* orthorhombic Ta8O [Fmmm], (110)-oriented surface: ML-DFT (r2SCAN) vacuum work function 4.5 eV
* orthorhombic NiOs2Al3 [Cmmm], (110)-oriented surface: ML-DFT (r2SCAN) vacuum work function 4.5 eV
* Ca4AuN2 [Cmcm], (150) surface: ML-DFT (r2SCAN) vacuum work function 2.7 eV
* tetragonal V2FeSb [P4_2/mmc], (201)-oriented surface: ML-DFT (r2SCAN) vacuum work function 4.1 eV
* rhombohedral Lu2CrSc3 [R-3m], (10-11)-oriented surface: ML-DFT (r2SCAN) vacuum work function 3.1 eV
* Y6Ga5Te [C2/m], (10-1) surface: ML-DFT (PBEsol) vacuum work function 3.6 eV
* PdB [P-3m1], (0001) surface: ML-DFT (r2SCAN) vacuum work function 4.4 eV
* tetragonal Sr6ZrZn4Sn4 [P4/mmm], (110)-oriented surface: ML-DFT (r2SCAN) vacuum work function 3.0 eV
* cubic TiFe4Ir [F-43m], (111)-oriented surface: ML-DFT (r2SCAN) vacuum work function 4.2 eV
* tetragonal Sr4Hg3Sb4Au [I4_1md], (112)-oriented surface: ML-DFT (r2SCAN) vacuum work function 3.7 eV
* Hf14Zr2Ir7Ru8Pt [P3m1], (01-11) surface: ML-r2SCAN+rVV10 vacuum work function 3.9 eV
* orthorhombic ZrBi2Cd3 [Pnma], (120)-oriented surface: ML-DFT (r2SCAN) vacuum work function 4.1 eV
* monoclinic Tb2Al2Bi [C2/c], (010)-oriented surface: ML-DFT (r2SCAN) vacuum work function 3.8 eV
* orthorhombic GdMnCo4 [Cmcm], (112)-oriented surface: ML-DFT (r2SCAN) vacuum work function 3.8 eV
* orthorhombic ScAu3 [Pmmn], (001)-oriented surface: ML-DFT (r2SCAN) vacuum work function 4.5 eV
* tetragonal B4Ag3Tc [I4/mmm], (100)-oriented surface: ML-DFT (r2SCAN) vacuum work function 4.6 eV